This document contains no calculations or measurements, only machine-learned estimates of what each named method would give. Some random noise has been added.

The interface segregation energy (lowest-energy interface site minus semiconductor bulk site) obtained with ML-estimated r2SCAN for the PdCoO2/Si(111) heterointerface hosting an extra O atom between lattice sites (remark: an idealized interface) is -1.7 eV.
This section concerns Nb at an interstitial site at the interface of Ge(001) with an overlayer of Sr (remark: an idealized interface), whose minimum segregation energy (interface minus semiconductor interior, at the most favourable site) in ML-estimated r2SCAN is -2.1 eV.
The ML-estimated r2SCAN functional places the interfacial segregation energy (energy at the preferred interface site, taking the semiconductor interior as zero) for one Zn atom in place of a host Si atom at the interface of amorphous Y0.8Sr0.2O1.4 on Si(001) (remark: an idealized interface; a learned potential made the glass) at -0.11 eV.
The short answer is that the ML-estimated r2SCAN best-site segregation energy for substitutional Sb at the interface of HfSi2 on Ge(110) (remark: an idealized interface) is -1.42 eV.
Result for Fe at an interstitial site at an interface site in the GdSi/SiGe(110) stack (remark: an idealized interface), ML-estimated r2SCAN level, minimum segregation energy (interface minus semiconductor interior, at the most favourable site): -2.66 eV.
Turning to a single F interstitial at the buried interface of WGe2-covered Si(111) (remark: an idealized interface), the ML-estimated r2SCAN segregation energy (dopant energy at the best interface site minus that inside the semiconductor) amounts to -1.0 eV.
The value we adopt for the ML-estimated r2SCAN segregation energy (negative when the best interface site is more stable than a site inside the semiconductor) of one N atom in an interstitial position located at the Si(001)/TaGe2 boundary (remark: an idealized interface) is -2.0 eV.
The ML-estimated r2SCAN number for the interface segregation energy (referenced to the dopant inside the semiconductor, negative if the best interface site attracts it) of a single B interstitial at the buried interface of Re-covered SiGe(110) (remark: an idealized interface) is -3.5 eV.
Modelling the Cu interstitial where NbC meets Si(001) (remark: an idealized interface) with ML-estimated r2SCAN, one finds that the interfacial segregation energy (energy at the preferred interface site, taking the semiconductor interior as zero) is -1.9 eV.
The ML-estimated r2SCAN functional places the segregation energy (final minus initial energy as the dopant leaves the semiconductor interior for the best interface site) for one H atom in an interstitial position in the interfacial region of IrO2/Ge(001) (remark: an idealized interface) at -0.7 eV.
For one Sb atom in place of a host Si atom at the plane of contact between In and Si(110) (remark: an idealized interface), the segregation energy per dopant atom at the ML-estimated r2SCAN level of theory is about -1.4 eV.
Modelling an interface between Ta2Si and Si(001) containing Cl at an interstitial site (remark: an idealized interface) with ML-estimated r2SCAN, one finds that the bulk-to-interface transfer energy (dopant energy at the best interface site minus that in the semiconductor) is about -1.4 eV.
